# Estimates from a network trained on simulations for real and hypothetical materials

Task: estimate the ML-r2SCAN+U result for a neutral O vacancy (VO) in NdGeTeO6 in #8 (O-rich).
Answer: formation energy 1.61 eV